Within ML-r2SCAN meta-GGA, crystalline Re3W on amorphous HfO2 (remark: a learned potential made the glass; this method failed a lab check) is found to have a WF_eff of 4.26 eV. Cd₄ZnS₅ (space group P6₃mc, no. 186) was studied in ML-DD-r2SCANH with spin-orbit coupling, where its estimated Eg equals 2.72 eV. Within ML-r2SCAN+rVV10, amorphous In55Sn24Hf13Sr8 oxide (remark: a learned potential made the glass) is found to have a modulus of elasticity of 110 GPa. Within an ML model of the study of adsorption in HSE06 (starting from r2SCAN's structures), a (111)-oriented surface of Pt₃Au (space group Pm3̄m, no. 221) is found to have an E_ads(S) from HSE06 of -1.56 eV. Li₂SnCaBr₆ (space group R3, no. 146) was studied in ML-r2SCAN+rVV10, where its electron band mass equals 1.31 m_e. tetragonal Sr₃SiO₅(101) with a tetragonal CaHCl(001) overlayer was studied in ML-r2SCAN+rVV10 (remark: this method failed a lab check), where its W_sep equals 0.74 J m-2. Within ML-r2SCAN+rVV10, Ba₂PdCuSn₂ (space group P6̄m2, no. 187) is found to have a modulus of rigidity of 17.9 GPa. Within ML-r2SCAN+rVV10, YPGeTe3 (space group P21/m) is found to have an electron band mass of 0.35 m_e.